Estimates for ideal, clean interfaces

formula & theory & remark & W$_{sep}$ [J/m2] \\
\hline
P63/mcm Hf5Al3N(10-10) on F-43m CdS(100) & ML-predicted r2SCAN+rVV10 & this method failed a lab check: work of separation & 2.29 \\
MoS$_2$ (0001) (P6$_3$/mmc) deposited on LaOF (100) (P4/nmm) & ML-predicted r2SCAN+rVV10 & - & 0.43 \\
Sb (0001)/MoC (10−11) (tungsten carbide structure) stack & ML-predicted r2SCAN+rVV10 & this method has passed no lab check, and failed one on pairs that react & 1.54 \\
Bi$_2$Ru$_2$O$_7$ (111) (Fd-3m) deposited on Mo$_3$Ga (111) (Pm-3n) & ML-predicted r2SCAN+rVV10 & - & 3.37 \\